TiNi4Si4ZnGa2 [I-4m2], (116) facet
functional: ML-r²SCAN
work function: 4.60 eV

SrCa3N [P21/c], (100) facet
functional: ML-RPBE
adsorption energy of O by RPBE: -2.64 eV

Sr2Mg2GeSi [P4mm]
functional: ML-r²SCAN
bulk modulus: 44.2 GPa

K0.5Na0.5TaO3/SrTiO3 on LaGaO3(001)
functional: an ML model of a dielectric-dependent hybrid with spin–orbit coupling
remark: this method failed a lab check
electron barrier from the first layer into the second: -0.09 eV

non-crystalline Si0.54Ca0.2La0.17B0.09O0.852N0.545
functional: ML-r2SCAN+rVV10
remark: a learned potential made the glass
density: 3.53 g/cm³

AgScS2 [I-42d], sulfur vacancy, at the chemical potential limit most favorable to the defect
functional: ML-r2SCAN+rVV10 with HSE06 band edges
remark: further charges may be stable
formation energy with Fermi level in mid gap: 2.78 eV

MgCrTlO4 [Pnma]
functional: ML-r2SCAN+U
remark: without LO-TO splitting
highest zone-center phonon: 699 cm-1

non-crystalline Ta7Te87Se6
functional: ML-r2SCAN+rVV10
remark: a learned potential made the glass
formation energy: 0.03 eV/atom

LaAlxY1−xO3 (x = 0.5)/KTaxNb1−xO3 (x = 0.75), (001) orientation, at the in-plane lattice constant of BaZr0.75Ti0.25O3
functional: an ML model of a dielectric-dependent hybrid with spin–orbit coupling
remark: this method failed a lab check
hole barrier from the first layer into the second: -0.22 eV

GaP4 [C2/m]
functional: ML-r²SCAN
estimated band gap: 0.03 eV

Ga(010) coating on LaGaO3(100) (orthorhombic perovskite structure)
functional: ML-r2SCAN+rVV10 with HSE06 band edges
electron barrier: 1.73 eV

LaMgMnGe2 [I-4m2], (112) surface
functional: ML-r²SCAN
surface energy: 0.95 J/m2

non-crystalline 45ZrO2–30TiO2–25HfO2 (mol%)
functional: ML-r²SCAN
remark: a learned potential made the glass
static dielectric constant: 23.8

ZrCr10In3Co3SbO36 [P21/c]
functional: ML-r2SCAN+U
estimated band gap: 0.61 eV

Ga27AsN26 [I-4m2]
functional: ML-r²SCAN
formation energy: -0.59 eV/atom

Sr2AuN [R-3m]
functional: ML-r2SCAN+rVV10
electron effective mass: 0.252 m_e

K6OS2 [Pnn2]
functional: ML-r2SCAN+rVV10
hole mass: 8.9 m_e

Mg8Zn4Ga3Se12S4 [P21]
functional: ML-r²SCAN
electron effective mass: 0.51 m_e

BaMnHf2Se2S4 [Pmn21]
functional: ML-HSEsol
remark: without LO-TO splitting
highest zone-center phonon: 367 cm-1

Er2OsAl3 [P63/mmc]
functional: ML-r²SCAN
bulk modulus: 116 GPa

SrBi2Al [Pmmm]
functional: ML-r²SCAN
estimated band gap: 0.00 eV

film of Sc3CoC4 on InAlAs2(001)
functional: ML-r²SCAN
interface energy: -0.17 J/m²

Na2CdCl2F2 [C2/m]
functional: ML-r²SCAN
hole mass: 3.11 m_e

Y5Rh4 [Pnma], (001) surface
functional: ML-r²SCAN
work function: 2.94 eV

film of PtTe2 on InAlP2(110)
functional: ML-r2SCAN with HSE06 band edges
remark: this method failed a lab check
electron barrier: 1.23 eV

non-crystalline 61HfO2–39MgO (mol%)
functional: ML-r²SCAN
remark: a learned potential made the glass
static dielectric constant: 16.6

V6W5Mo [Immm], (001) facet
functional: ML-r²SCAN
work function: 4.79 eV

ZrPtCd [Cmcm]
functional: ML-r²SCAN
shear modulus: 48.4 GPa

GdCuAl4Ge2 [R-3m]
functional: ML-r²SCAN
plasma frequency: 3.38 eV

HfRh [Pm-3m], (100) facet
functional: ML-r²SCAN
surface energy: 2.07 J/m2

AuTeSe [P2/c]
functional: ML-r2SCAN+rVV10
estimated band gap: 0.00 eV

LaZn3As3 [Ama2]
functional: ML-r²SCAN
formation energy: -0.71 eV/atom